Estimates, from a fitted model

# ML-estimated Debye temperature [kelvins]
Tb$_{2}$Bi$_{0.67}$Ta$_{0.33}$O$_{2}$ (No. 139) is 254
CaSi$_{3}$Ni is 490
TlGaO$_{2}$ (No. 140) is 244
ScCuSi is 501
BiTe3 is 151
SmNi2Sn2 is 260
Nb$_{0.6}$Ta$_{0.4}$Fe$_{1.392}$Te$_{3}$ is 188
Cr$_{0.85}$Te$_{0.15}$ is 386
Ca$_{2}$Co$_{4}$BAs$_{5}$ is 305
LuRh2B2C is 330
YIrAl$_{4}$Ge$_{2}$ is 388
LuNiB$_{2}$ is 496
Cs$_{0.7}$K$_{0.3}$V$_{3}$Zn$_{5}$O$_{13}$ is 380
Yb$_{3}$ZrSb$_{5}$ is 214
OFe4P12 is 665
CsBiTe$_{3}$O$_{8}$ is 211
Br$_{0.9}$I$_{0.1}$Cl is 125
LaSi$_{2}$Pt is 351
CsBiO6 is 174
PrP$_{12}$Rh$_{3.2}$Se$_{0.8}$ (No. 204) is 474
DyPd2B2C (I4/mmm) is 348
HfV2Al4 is 511
PrB5As11Br is 302
SbSe$_{1.7}$O$_{0.3}$ is 171